These calculated values have been blurred a little, so none is exact.

Result for I-42d SiO2(001) on Fm-3m CsH(100), approximate r²SCAN+rVV10 with HSE06 band edges level, ΔE_v (SiO2 relative to CsH): about -4.93 eV.
The value we adopt for the approximate r²SCAN+rVV10 with HSE06 band edges ΔE_v (Mo0.25W0.75Te2 relative to Ca(OH)2) of a vertical Ca(OH)2/Mo0.25W0.75Te2 heterostructure of monolayers (remark: this method failed a lab check: barrier for holes) is about 1.57 eV.
We consider the Cu_i–Sn_Si center in alpha-quartz SiO2 (remark: the host may rearrange around Sn_Si–Cu_i(-1); the host may rearrange around Cu_i(-1)), for which the approximate PBE0 binding energy (positive = bound) for Sn_Si[0] + Cu_i[1−] ⇌ (Sn_Si-Cu_i)[1−] is about 2.57 eV.
The approximate LDA (VASP, on a learned potential's structure) number for the grain boundary segregation energy per defect of the W Σ13(510) GB (2× supercell) with interstitial S at site 3 and substitutional S at the compressed site is about -1.3 eV.
The entry for diffusion of interstitial Ca in anatase TiO2 (q = +2) records the approximate HSE 3D migration barrier as about 0.4 eV.
The approximate r²SCAN functional places the dopant energy in bulk Ge relative to bulk Si0.25Ge0.75 for Zn_Ge or Zn_Si at the Ge/Si0.25Ge0.75(001) heterointerface (2D concentration of 1.59×10¹⁴ atoms per cm²) (remark: the alloy is an ordered stand-in) at -0.17 eV.
Density functional theory with approximate HSE puts the binding energy (positive = bound) for neutral defects for the F_O–F_O center in monoclinic ZrO2 (P21/c) at about 0.06 eV.
Entry for the H_i–O_F center in cubic CaF2: approximate HSE charge-state transition level (0/1+) referenced to the VBM = 1.63 eV.
The segregation energy from bulk In0.5Ga0.5As for Mn in place of Ga or In at the interface of In0.5Ga0.5As on InP(001) (1.43×10¹⁴ per cm²), according to approximate HSE, is about 0.0 eV.
Within approximate r²SCAN, the charge-state transition level (2−/0) referenced to the VBM for the H_i–Sc_Zr center in baddeleyite (ZrO2) comes to 3.57 eV.
Based on approximate HSE, the charge-state transition level (0/1+) under the CBM for the Se_Si–Bi_Si center in Si is estimated at 0.25 eV.
The approximate HSE value of the binding energy (positive = bound) for neutral defects for P on Te's site next to P on Te's site in ZnTe (F-43m) is about 0.21 eV.
